Estimates, from a fitted model

# ML-estimated forbidden gap [eV]; ML-estimated Debye temperature Θ_D [kelvin]; ML-estimated atomic volume Ω [Å³]; ML-estimated high-frequency relative permittivity; ML-estimated volume modulus [GPa]
Cd2TeSe (P63mc) 1.5 168 30.7 6.6 47.3
Mg3Sb0.4975Bi1.4925Te0.0091O0.0009 0.17 182 27.3 15.2 40.7
Ba2PdBr2O2 1.4 224 22.9 4.67 52
BaVH6N3F4 3.2 315 10.42 2.72 33.4
IP3Zn2 1.8 281 22.0 8.7 53
Nd0.1La1.9MoO6 3.5 357 14.89 4.12 98
Ba1.764H2.529Br0.92Cl0.08 3.1 227 22.0 4.02 28.8
lutetium neodymium vanadium oxide (Lu0.88Nd0.12VO4) 3.7 403 13.15 3.96 139
cadmium manganese gallium selenide (Cd0.77Mn0.23Ga2Se4) 2.3 224 25.4 6.5 44.1
Cs3PS4 3.7 139 33.9 3.48 16.1
K4TlSN2O2F3 3.8 216 18.68 2.52 23.6
lanthanum thulium telluride (La3TmTe6) 0.54 198 32.5 11.1 54
CdMgS4Sn 2.5 268 22.8 5.4 55
Al0.9Ga0.1N 5.7 893 10.56 4.23 206
Te0.9S0.1 0.54 150 32.4 21.6 20.0
strontium aluminum sulfide (Sr5Al2S8) 3.7 294 24.5 4.60 48.8